Estimated by a model fitted to DFT

According to ML-predicted r2SCAN, mobile interstitial Mn in the +3 charge state in InP [F-43m] (zinc-blende) has a migration barrier of 1.17 eV.
According to ML-HSE06, N migration by the interstitial mechanism in Al2O3 [R-3c] (corundum, charge +1) has a migration enthalpy of 2.99 eV.
According to ML-predicted r2SCAN, vacancy-assisted Ag on Ir sites (with V_Ir) in Ir [Fm-3m] (fcc) has a rate-limiting migration barrier of 2.46 eV.
According to surrogate HSE06, cadmium hopping via vacancies in In2O3 [Ia-3] (bixbyite, on In's site, paired with a vacancy of In, charge -4) has an energy barrier for diffusion (excluding formation) of 2.02 eV.
At the ML-estimated HSE06 level, interstitial Ga, q = 0 in Si [Fd-3m] (diamond-cubic) shows a hopping barrier for long-range diffusion of 1.41 eV.
According to ML-predicted HSE06, Ge(i) with charge +4 in rutile SnO2 has an energy barrier for diffusion (excluding formation) of 0.43 eV.
According to surrogate r2SCAN, P in interstitial configuration [+1] in zinc-blende CdTe has an energy barrier for diffusion (excluding formation) of 0.58 eV.
According to estimated r2SCAN, the Ti interstitial [+4] in ZnS (zinc-blende) has an energy barrier for diffusion (excluding formation) of 1.95 eV.
At the surrogate r2SCAN level, Mn_i carrying total charge +1 in HfO2 (monoclinic) shows a hopping barrier for long-range diffusion of 3.09 eV.
According to ML-predicted r2SCAN, the interstitial Br atom [-1] in GeO2 [P42/mnm] (rutile) has a migration energy of 0.4 eV.
According to surrogate r2SCAN, Sc substituting Si and migrating via a Si vacancy carrying total charge +3 in SiC (3C) has a rate-limiting migration barrier of 4.91 eV.
According to estimated r2SCAN, I migration by the interstitial mechanism in ZrO2 [P21/c] (monoclinic, charge -1) has a rate-limiting migration barrier of 1.75 eV.
According to ML-estimated r2SCAN, the +2 state of interstitial S in GaP (zinc-blende) has a diffusion barrier of 1.51 eV.
According to ML-r2SCAN, Sb migration by the interstitial mechanism in LaAlO3 [R-3c] (rhombohedral, charge +5) has a migration barrier of 3.02 eV.
At the surrogate HSE06 level, interstitial beryllium diffusion in Y3Al5O12 [Ia-3d] (garnet, charge +2) shows a migration barrier of 0.85 eV.
At the ML-r2SCAN level, Ca(Sc) diffusing via V(Sc) carrying total charge -4 in Sc2O3 (bixbyite) shows a migration barrier of 2.54 eV.
At the surrogate HSE06 level, Cu_i^0 in ZnTe (zinc-blende) shows a migration barrier of 0.28 eV.
At the ML-predicted HSE06 level, interstitially diffusing Fe carrying total charge 0 in diamond shows a rate-limiting migration barrier of 1.39 eV.
According to ML-HSE06, Zn atom at an interstitial site with charge 0 in SrTiO3 [I4/mcm] (tetragonal) has an energy barrier for diffusion (excluding formation) of 1.12 eV.
According to ML-estimated r2SCAN, Lu on Co moving with a neighbouring V_Co in Co (hcp) has a migration barrier of 1.29 eV.
According to ML-estimated r2SCAN, Si hopping via vacancies in GaSb [F-43m] (zinc-blende, on Ga's site, paired with a vacancy of Ga, charge 0) has a kinetic barrier to long-range diffusion of 1.62 eV.
According to ML-HSE06, migration of interstitial indium in SnO [P4/nmm] (tetragonal, charge +3) has a migration barrier of 0.8 eV.
At the estimated r2SCAN level, F migration by the interstitial mechanism in ZnO [P63mc] (wurtzite, charge +1) shows a diffusion barrier of 1.23 eV.
According to ML-estimated r2SCAN, the -1 state of the interstitial Sb atom in BAs [F-43m] (zinc-blende) has a migration enthalpy of 1.53 eV.
At the ML-estimated r2SCAN level, interstitial Sb diffusion in ZnSe [F-43m] (zinc-blende, charge +3) shows a migration energy of 1.19 eV.
At the ML-predicted HSE06 level, Zn in interstitial configuration with charge 0 in Si3N4 (β-phase) shows a migration barrier of 0.13 eV.
According to ML-estimated r2SCAN, the Si interstitial in charge state +2 in CaF2 [Fm-3m] (fluorite-type) has a long-range migration barrier of 1.5 eV.
According to estimated r2SCAN, the Mo interstitial carrying total charge +6 in TiO2 [I41/amd] (anatase) has a migration energy of 2.24 eV.
At the estimated r2SCAN level, Nb in interstitial configuration, q = +5 in BeO (wurtzite) shows an energy barrier for diffusion (excluding formation) of 3.29 eV.
According to estimated r2SCAN, interstitial barium diffusion in MoS2 [P63/mmc] (bulk 2H, charge +2) has an energy barrier for diffusion (excluding formation) of 1.44 eV.
At the surrogate r2SCAN level, I hopping via vacancies in TiSi2 [Fddd] (C54, on Si's site, paired with a vacancy of Si) shows a long-range migration barrier of 1.28 eV.
At the ML-predicted r2SCAN level, the +3 state of Mn_int in wurtzite GaN shows a migration barrier of 1.33 eV.